Output of a DFT surrogate for real and hypothetical materials (not first-principles results)

Ti8S4N3 (space group #5) | ML-r²SCAN | resistivity ρ at 300 K: 93 μΩ cm
Cu2ZnSiTe2S2 (space group #5), Li_Zn defect, at the chemical potential limit most favorable to the defect | ML-r2SCAN with HSE06 band edges (remark: further charges may be stable) | defect formation enthalpy with the Fermi energy at midgap: -0.20 eV
(100) Sc3ZnGa2 surface (space group #123) | ML-r2SCAN+rVV10 | work function Φ: 3.89 eV
Ac2W2O7 (space group I41/a) | ML-r2SCAN+U and HSE06 | static εr: 23.7
K0.5Na0.5Ta0.5Nb0.5O3/AgNbO3 heterostructure on LaScO3(001) | an ML model of a dielectric-dependent hybrid+SOC (remark: this method failed a lab check) | conduction band offset ΔEc (positive if lower in K0.5Na0.5Ta0.5Nb0.5O3): -0.36 eV
bilayer of TaTe2 | ML-r2SCAN+rVV10 (remark: this method failed a lab check) | separation energy per unit area: 0.413 J m-2
Cd3Al/a-SiO2 stack | ML-r²SCAN (remark: a learned potential made the glass) | rigid work of separation: 0.16 J m-2
Zn2InTaN4 (space group #31), Ta_N defect | ML-r2SCAN with HSE06 band edges (remark: further charges may be stable) | trap level Et − Ev (−1/0): 2.65 eV
NiMoO4 (nickel molybdate) (space group #13), Fe_Mo defect | ML-DD-RSH-CAM (remark: further charges may be stable) | trap level Et − Ev (0/+1): 0.74 eV
tetragonal CuGaS2 (101)/tetragonal AgAlS2 (101) heterointerface | ML-r2SCAN+rVV10 with HSE06 band edges | valence band offset ΔEv (positive if lower in AgAlS2): 0.72 eV
crystalline Cu3Pd on amorphous Al2O3 | ML-r²SCAN (remark: a learned potential made the glass) | rigid work of separation: 0.91 J m-2
K6ZnPoP2 (space group #139) | ML-r2SCAN+rVV10 | effective mass (holes): 3.20 m0